# Learned estimates of DFT results for known or invented materials

## Na2IrF6 (sodium hexafluoroiridate(IV)) [P-3m1, No. 164], (0001) face, from the bulk band edges
ML-hybrid DFT (HSE06) results
ionisation energy: 7.9 eV

## (2 0 -1) Ca4FeO5 surface [C2/m, No. 12], from the bulk band edges
ML-r2SCAN+U results
ionisation energy: 3.4 eV

## CsNb3O6(CO3)2 [P-3m1], (0001) surface, from the bulk band edges
ML-DFT (r2SCAN) results
ionisation energy: 5.8 eV

## (10-10) Y3CsTeS7 surface [P63, No. 173], from the bulk band edges
ML-hybrid DFT (HSE06) results
ionisation energy: 5.3 eV

## CaCF [C2/m], (111) surface, from the bulk band edges
ML-DFT (r2SCAN) results
ionisation energy: 5.7 eV

## (0 1 0) CoHgGaO4 surface [Cmcm, No. 63], from the bulk band edges
ML-DFT (r2SCAN) results
ionisation energy: 6.6 eV

## K3TlTh2Se6 [C2/m], (010) surface, from the bulk band edges
ML-r2SCAN+rVV10 results
ionisation energy: 4.5 eV

## BaNiAs2O7 [P21/c], (10-2) surface, from the bulk band edges
ML-r2SCAN+U results
ionisation energy: 6.9 eV